Surrogate-model predictions

According to estimated r2SCAN+rVV10, tetragonal Hf3Ge(100) covered by cubic LuIr2(110) has a work of separation of 5.1 J/m².

According to estimated r2SCAN+rVV10, Fm-3m Au(111) on R-3m RbLaSe2(10-14) (remark: this method failed a lab check: work of separation) has a work of separation of 0.8 J/m².

According to estimated r2SCAN+rVV10, hexagonal ScTe(10-13) covered by cubic Ni(110) has a work of separation of 3.2 J/m².

According to estimated r2SCAN+rVV10, rhombohedral KErTe2(10-14) covered by orthorhombic Ca3SiO(100) has a work of separation of 0.8 J/m².

According to estimated r2SCAN+rVV10, orthorhombic CaBr2(100) covered by TiSi2(001) [Fddd] (remark: this method failed a lab check: work of separation) has a work of separation of 0.6 J/m².

According to estimated r2SCAN+rVV10, cubic Cu(110) covered by cubic YPt3(111) has a work of separation of 3.4 J/m².

At the estimated r2SCAN+rVV10 level, hexagonal NbSi2(10-10) covered by orthorhombic WP2(021) shows a work of separation of 2.8 J/m².

At the estimated r2SCAN+rVV10 level, orthorhombic RuP2(010) covered by monoclinic CaGa4O7(110) shows a work of separation of 1.8 J/m².

At the estimated r2SCAN+rVV10 level, I4/mmm Pa(110) on Pm-3m SrTl(111) shows a work of separation of 1.9 J/m².

At the estimated r2SCAN+rVV10 level, hexagonal MoTe2(0001) covered by orthorhombic Ag3Sn(001) (remark: this method failed a lab check: work of separation) shows a work of separation of 0.6 J/m².

According to estimated r2SCAN+rVV10, monoclinic SrGa4O7(100) covered by monoclinic MoO2(010) (remark: this method failed a lab check: work of separation) has a work of separation of 1.5 J/m².

According to estimated r2SCAN+rVV10, the Y(0001)/LaOCl(001) interface (remark: this method failed a lab check: a work of adhesion's change between two substrates) has a work of separation of 0.8 J/m².

According to estimated r2SCAN+rVV10, cubic SnTe(111) covered by orthorhombic HfTe5(010) (remark: this method failed a lab check: work of separation) has a work of separation of 0.3 J/m².

At the estimated r2SCAN+rVV10 level, W(100) [Pm-3n] covered by orthorhombic Ni3B(001) shows a work of separation of 5.7 J/m².

At the estimated r2SCAN+rVV10 level, tetragonal La2O2Te(102) covered by cubic MgCu2(111) (remark: this method failed a lab check: work of separation) shows a work of separation of 1 J/m².

At the estimated r2SCAN+rVV10 level, cubic RuGe(110) covered by orthorhombic ZrO2(100) shows a work of separation of 0.9 J/m².

At the estimated r2SCAN+rVV10 level, cubic AuZn(111) covered by hexagonal Zr5Si3(0001) shows a work of separation of 3.7 J/m².

According to estimated r2SCAN+rVV10, cubic Pt(100) covered by cubic MgCu2(110) has a work of separation of 4.3 J/m².

At the estimated r2SCAN+rVV10 level, Pm-3n Nb3Au(110) on Pm-3m K3AuO(110) (remark: this method failed a lab check: work of separation) shows a work of separation of 2.3 J/m².

According to estimated r2SCAN+rVV10, the Sb(0001)/TiSi(110) interface (remark: this method has passed no lab check, and failed one on pairs that react) has a work of separation of 0.9 J/m².

According to estimated r2SCAN+rVV10, tetragonal Cu2ZnGeTe4(001) covered by hexagonal MnSb(10-10) (remark: this method failed a lab check: work of separation) has a work of separation of 0.9 J/m².

At the estimated r2SCAN+rVV10 level, hexagonal NbSe2(0001) covered by W(111) [Pm-3n] shows a work of separation of 2.9 J/m².

At the estimated r2SCAN+rVV10 level, cubic TiRe(100) covered by orthorhombic Ag3Sn(001) shows a work of separation of 3.6 J/m².

According to estimated r2SCAN+rVV10, hexagonal Cd(10-11) covered by tetragonal Ta2Se(001) has a work of separation of 0.6 J/m².